None of the values below was calculated or measured; each is a machine-learned estimate of what the named method would yield. Some random noise has been added.

Turning to the Al_i defect placed at the CaGe-on-Ge (100) interface (remark: an idealized interface), the estimated r²SCAN dopant segregation energy (best interface site relative to the semiconductor interior, negative if the interface is preferred) amounts to -1.38 eV.
For the C_i defect in the interfacial region of YSb (rock salt)/Si (111) (remark: an idealized interface), estimated r²SCAN gives the segregation energy (dopant energy at the best interface site minus that inside the semiconductor) as about -3.3 eV.
With exchange and correlation described by estimated r²SCAN, the segregation energy (minimum dopant energy over interface sites minus its energy within the semiconductor) for the beryllium-on-Si substitution sitting between the V₃Ge film and the Si (111) surface (remark: an idealized interface) is -2.6 eV.
Estimated r²SCAN | an interstitial chromium atom where a-B₀.₉Hf₀.₁O₁.₅₅ meets Si (100) (remark: an idealized interface; a learned potential made the glass) | segregation energy per dopant atom | -0.19 eV
This section concerns interstitial vanadium at the plane of contact between CaGe and SiGe (100) (remark: an idealized interface), whose segregation energy in estimated r²SCAN is -1.1 eV.
Turning to the W_i defect at the interface between Ir and Si (111) (remark: an idealized interface), the estimated r²SCAN segregation energy (best interface site versus semiconductor bulk, negative values favour pile-up) amounts to -2.30 eV.
For the bulk-to-interface transfer energy (dopant energy at the best interface site minus that in the semiconductor) of an interstitial lithium atom at the boundary between Si (100) and a film of La₅Si₃ (relaxed from COD 1531377) (remark: an idealized interface), estimated r²SCAN yields -0.43 eV.
With estimated r²SCAN, the bulk-to-interface transfer energy (dopant energy at the best interface site minus that in the semiconductor) for a substitutional boron atom at the buried interface of TaGe₂-covered Ge (110) (remark: an idealized interface) is about -0.1 eV.
Our estimated r²SCAN estimate of the segregation energy (negative when the best interface site is more stable than a site inside the semiconductor) for tantalum at an interstitial site where a-Al₂Hf₂O₇ meets Si (100) (remark: an idealized interface; a learned potential made the glass) is -0.38 eV.
Within estimated r²SCAN, the segregation energy (final minus initial energy as the dopant leaves the semiconductor interior for the best interface site) for a single scandium interstitial at the interface of SiGe (100) with an overlayer of Pt₂Si (remark: an idealized interface) comes to -2.1 eV.
This section concerns an extra copper atom between lattice sites at the boundary between Si (111) and a film of TiN (remark: an idealized interface), whose dopant segregation energy (positive if the dopant prefers the semiconductor interior to every interface site) in estimated r²SCAN is -1.61 eV.
